A fitted model's guesses for real and hypothetical materials (not first-principles results):

We ran ML-r²SCAN on Y3Zr9Ta3VSi4 [P-3m1] and found that its room-temperature resistivity is 124 uOhm cm.

We ran ML-r²SCAN on CaIn intermetallic [I4/mmm, #139] and found that its room-temperature resistivity is 23 uOhm cm.

We ran ML-r²SCAN on BiGeSe$_4$ [C2/m, #12] and found that its room-temperature resistivity is 83 uOhm cm.

We ran ML-r²SCAN on TaRh$_4$Pt$_7$ intermetallic [Cmmm, #65] and found that its room-temperature resistivity is 23 uOhm cm.

When ZrFe$_2$B$_2$C [I4/mmm, #139] is calculated with ML-r²SCAN, the room-temperature resistivity is 33 uOhm cm.

We ran ML-PBEsol+SOC on Dy4CoSi7Pt7Au [P21/m] and found that its room-temperature resistivity is 47 uOhm cm.

When ZrTaIr2 [Amm2] is calculated with ML-GGA-PBEsol, the room-temperature resistivity is 32 uOhm cm.

We ran ML-r²SCAN on Cu$_3$In$_4$ intermetallic [R$\bar{3}$m, #166] and found that its room-temperature resistivity is 6 uOhm cm.

We ran ML-r²SCAN on Ta2V2Ga2CN [P63/mmc] and found that its room-temperature resistivity is 43 uOhm cm.

We ran ML-r²SCAN on Nb$_4$Ga$_2$C (niobium gallium carbide) [Pbam, #55] and found that its room-temperature resistivity is 55 uOhm cm.

We ran ML-GGA-PBEsol on IrLa [P4/nmm] and found that its room-temperature resistivity is 28 uOhm cm.

We ran ML-r²SCAN on Sc$_3$GeSe$_2$ [C2/m, #12] and found that its room-temperature resistivity is 20 uOhm cm.

We ran ML-r²SCAN on Ti2Mo3Ir [P63/mmc] and found that its room-temperature resistivity is 48 uOhm cm.

When Ni$_2$MgPt intermetallic [Fm$\bar{3}$m, #225] is calculated with ML-r²SCAN, the room-temperature resistivity is 8 uOhm cm.

When SrIrIn$_4$ intermetallic [Cmcm, #63] is calculated with ML-r²SCAN, the room-temperature resistivity is 25 uOhm cm.

We ran ML-r²SCAN on Zr$_3$Cu$_2$Zn intermetallic [Fd$\bar{3}$m, #227] and found that its room-temperature resistivity is 242 uOhm cm.

When ZrV$_5$Si$_3$B$_3$ [Cm, #8] is calculated with ML-r²SCAN, the room-temperature resistivity is 34 uOhm cm.

We ran ML-r²SCAN on Lu5Sc5As6N4 [P3m1] and found that its room-temperature resistivity is 42 uOhm cm.

We ran ML-r²SCAN on Cs$_2$Th$_3$Zr$_6$ intermetallic [C2/m, #12] and found that its room-temperature resistivity is 109 uOhm cm.

When ZrPtSi$_2$ (zirconium platinum silicide) [Cmcm, #63] is calculated with ML-r²SCAN, the room-temperature resistivity is 31 uOhm cm.

When Se$_5$AlSi [P4/mmm, #123] is calculated with ML-PBEsol+SOC, the room-temperature resistivity is 44 uOhm cm.

When Sn$_2$Fe$_3$Zn intermetallic [P6$_3$/mmc, #194] is calculated with ML-r²SCAN, the room-temperature resistivity is 38 uOhm cm.

When LaZn$_4$ intermetallic [Cmcm, #63] is calculated with ML-r²SCAN, the room-temperature resistivity is 45 uOhm cm.

When Ca5Mg11Al4 [I4/mmm] is calculated with ML-PBEsol+SOC, the room-temperature resistivity is 34 uOhm cm.